# Estimates from a network trained on simulations

| crystal | space group | theory | elastic constant (C44) [GPa] |
|---|---|---|---|
| monoclinic La6Li2N | C2/m, No. 12 | ML-r2SCAN+rVV10 | 17.8 |
| monoclinic Sr2Pd2Ti3 | C2/m, No. 12 | ML-r2SCAN | 28.9 |
| orthorhombic BaV10O15 | Cmce, No. 64 | ML-r2SCAN+U | 87.6 |
| rhombohedral InCa2Fe9 | R-3m, No. 166 | ML-r2SCAN | 42.9 |
| orthorhombic Hf3Sc9Rh4N24 | Pmmn, No. 59 | ML-r2SCAN | 95.9 |
| monoclinic Ge2ScAg5S6 | P2/m, No. 10 | ML-r2SCAN | 14.4 |
| hexagonal AlGa6Sb3Ir6Pt2 | P-6m2, No. 187 | ML-r2SCAN | 60.7 |
| rhombohedral La4S3 | R-3m, No. 166 | ML-r2SCAN+rVV10 | 31.3 |
| orthorhombic Si7Cu | Pnma, No. 62 | ML-r2SCAN | 60.7 |
| trigonal PdZn2 | P-3m1, No. 164 | ML-r2SCAN | 35.3 |
| monoclinic ZrPtPTe2 | P2_1/c, No. 14 | ML-r2SCAN | 21.7 |
| monoclinic Sn6N5S | C2/m, No. 12 | ML-r2SCAN | 73.3 |
| monoclinic Hf3Zr3Ga2Ni10Te16 | Pm, No. 6 | ML-r2SCAN+rVV10 | 25.9 |
| tetragonal ScNbSn | P4/nmm, No. 129 | ML-r2SCAN | 40.3 |
| orthorhombic La5CuPd6 | Immm, No. 71 | ML-r2SCAN | 17.8 |
| monoclinic Hf2AlC | P2_1/m, No. 11 | ML-r2SCAN | 107.7 |